## amorphous Si21.9Al12.7Y3.8O48.1N13.6
ML-DFT (r2SCAN) results
remark: a learned potential made the glass
static relative permittivity ε_r: 7.7

## amorphous Hf-Nb-Ta-Y-O (cation ratio Hf:Nb:Ta:Y = 43:26:24:7)
ML-DFT (r2SCAN) results
remark: a learned potential made the glass
static relative permittivity ε_r: 19.4

## amorphous Si46Ba40Y14 oxide
ML-DFT (r2SCAN) results
remark: a learned potential made the glass
static relative permittivity ε_r: 11.1

## amorphous (Ga0.94Al0.06)2O3
ML-DFT (r2SCAN) results
remark: a learned potential made the glass
static relative permittivity ε_r: 11.0

## amorphous Pd51P49 oxide
ML-DFT (r2SCAN) results
remark: a learned potential made the glass
static relative permittivity ε_r: 10.9

## amorphous Ga39Te61
ML-DFT (r2SCAN) results
remark: a learned potential made the glass
static relative permittivity ε_r: 16.3

## amorphous Ga45.7O26.1N28.3
ML-DFT (r2SCAN) results
remark: a learned potential made the glass
static relative permittivity ε_r: 12.5

## amorphous Sr76Zr14P10 oxide
ML-DFT (r2SCAN) results
remark: a learned potential made the glass
static relative permittivity ε_r: 13.8

## amorphous Zn64Te36 oxide
ML-DFT (r2SCAN) results
remark: a learned potential made the glass
static relative permittivity ε_r: 15.3

## amorphous (Mg0.91Sr0.09)O
ML-DFT (r2SCAN) results
remark: a learned potential made the glass
static relative permittivity ε_r: 10.4

## amorphous Al90Zr10 oxide
ML-DFT (r2SCAN) results
remark: a learned potential made the glass
static relative permittivity ε_r: 9.9

## amorphous Si51Ca21B19Y9 oxynitride with 31% N
ML-DFT (r2SCAN) results
remark: a learned potential made the glass
static relative permittivity ε_r: 8.6

## amorphous Al56Co44 oxynitride with 11% N
ML-DFT (r2SCAN) results
remark: a learned potential made the glass
static relative permittivity ε_r: 10.7

## amorphous Zr61Ge39 oxide
ML-DFT (r2SCAN) results
remark: a learned potential made the glass
static relative permittivity ε_r: 16.0

## amorphous Si72Al28 oxynitride with 8% N
ML-DFT (r2SCAN) results
remark: a learned potential made the glass
static relative permittivity ε_r: 4.99

## amorphous Si25Y14.2Ca2.5O27.4N30.9
ML-DFT (r2SCAN) results
remark: a learned potential made the glass
static relative permittivity ε_r: 12.6

## amorphous Y65Nb16W13Ti6 oxide
ML-DFT (r2SCAN) results
remark: a learned potential made the glass
static relative permittivity ε_r: 19.7

## amorphous Y-Hf-Bi-O (cation ratio Y:Hf:Bi = 63:20:17)
ML-DFT (r2SCAN) results
remark: a learned potential made the glass
static relative permittivity ε_r: 20.7

## amorphous Si58K26Mo16 oxide
ML-DFT (r2SCAN) results
remark: a learned potential made the glass
static relative permittivity ε_r: 6.13

## amorphous B/Si-doped Nb2O5 (7 cation % B and 6 cation % Si)
ML-DFT (r2SCAN) results
remark: a learned potential made the glass
static relative permittivity ε_r: 20.5

## amorphous As48Si13Se23S16
ML-DFT (r2SCAN) results
remark: a learned potential made the glass
static relative permittivity ε_r: 9.3

## amorphous Si-Te-Ca-O (cation ratio Si:Te:Ca = 57:29:14)
ML-DFT (r2SCAN) results
remark: a learned potential made the glass
static relative permittivity ε_r: 8.2

## amorphous Al29.2La8B7.1O34.6N21.2
ML-DFT (r2SCAN) results
remark: a learned potential made the glass
static relative permittivity ε_r: 12.2

## amorphous Si-Zr-Al-O (cation ratio Si:Zr:Al = 72:21:7)
ML-DFT (r2SCAN) results
remark: a learned potential made the glass
static relative permittivity ε_r: 5.89